Neither calculated nor measured, every value below is a machine-learned model's estimate of what the named method would find. Some random noise has been added.

As for Bi on O's site next to interstitial W in rutile TiO2 (P42/mnm), the association energy for neutral pair from neutral constituents (positive if bound) with surrogate HSE06 hybrid DFT comes out at 0.73 eV.
If surrogate r2SCAN meta-GGA is used for the Sn(100)/ZrO2(110) (polar orthorhombic hafnia structure) junction incorporating a sheet density of 7.2e14 Cl atoms per cm² (remark: not checked against measurements), the resulting interfacial work of separation is 0.71 J/m².
For a Te–S defect pair (Te_Ge–S_i) in diamond-cubic germanium (Fd-3m, No. 227), surrogate HSE06 hybrid DFT gives the pairing energy for neutral defects (positive means attraction) as 0.7 eV.
This section concerns a pair made of a S-on-Sb substitution and a Bi-on-Sb substitution (S_Sb–Bi_Sb) in GaSb, whose pairing energy (isolated defects minus complex) for neutral pair from neutral constituents in surrogate HSE06 hybrid DFT is about 0.1 eV.
The entry for an extra Nb atom between lattice sites trapped by a vacancy decorated with four Be on adjacent substitutional sites in diamond cubic Si (Fd-3m) (remark: all defects neutral) records the surrogate HSE06 hybrid DFT interstitial-to-cluster binding energy as 2.6 eV.
Modelling a single P atom replacing Ge at the interface between ZrPt3 and Ge(110) (remark: an idealized interface) with surrogate r2SCAN meta-GGA, one finds that the interface segregation energy (lowest-energy interface site minus semiconductor bulk site) is -1.2 eV.
Density functional theory with surrogate r2SCAN meta-GGA puts the bulk-to-interface transfer energy (dopant energy at the best interface site minus that in the semiconductor) for one P atom in place of a host Ge atom sitting between the Ni2Si (Co2Si type) film and the Ge(111) surface (remark: an idealized interface) at -1.2 eV.
The binding energy (positive if they attract) (between neutral defects) obtained with surrogate HSE06 hybrid DFT for the Sᵢ–Ba_Zr complex in zircon-type ZrSiO₄ is about 3.2 eV.
Within surrogate HSE06 hybrid DFT, the E_bind (neutral defects, positive if bound) for a hydrogen–strontium defect pair (H_C–Sr_Si) in zinc-blende silicon carbide comes to 3.3 eV.
For the binding energy for neutral pair from neutral constituents (energy cost of separating the pair) for S on O's site next to interstitial Nb in MgO (Fm-3m), the surrogate HSE06 hybrid DFT value is about 1.1 eV.
At the surrogate HSE06 hybrid DFT level, the binding energy for neutral pair from neutral constituents (energy cost of separating the pair) for vanadium on a lattice site paired with Au on a lattice site in germanium is about 0.72 eV.
The entry for Sb_Zn–Ti_Zn in ZnTe (zinc telluride) (F-43m) records the surrogate HSE06 hybrid DFT pairing energy (neutral defects, isolated defects minus complex) as 0.92 eV.
Applied to substitutional N on the S site directly beside an adsorbed W atom in monolayer MoS2 (remark: all defects neutral), surrogate HSE06 hybrid DFT gives the binding energy as 2.6 eV.
If you need the binding energy E$_{b}$ (energy cost of separating the pair) for neutral defects for the $\mathrm{N_{i}}$-$\mathrm{Sc_{i}}$ associate in 3C-carborundum (F$\bar{4}$3m), surrogate HSE06 hybrid DFT gives about 3.6 eV.
For a system consisting of a single Zr interstitial bound to the dopant-decorated vacancy Te4V in diamond cubic Si (Fd-3m) (remark: all defects neutral), the surrogate HSE06 hybrid DFT incremental interstitial binding energy is about 0.3 eV.
Our surrogate r2SCAN meta-GGA estimate of the relaxed adhesion energy (work per area to split the interface, minimized over which surface keeps the impurity) for the Cr(110)/HfO2(101) (tetragonal zirconia structure) stack with Mn at a dose of 6.2e14 cm^-2 between the layers (remark: not checked against measurements) is about 1.3 J/m².
Within the surrogate HSE06 hybrid DFT approximation, the capture energy (drop in energy on adding one neutral interstitial to the neutral cluster) for one Nb atom in an interstitial position added to a vacant site bordered by one Te in substitutional positions in silicon (Si) takes the value 3.2 eV.
Here the energy of segregation (dopant at the optimal interface site minus dopant in the semiconductor) for an interface between Pt (fcc) and Si(111) containing substitutional B on the Si site (remark: an idealized interface) is given by surrogate r2SCAN meta-GGA as about -0.4 eV.
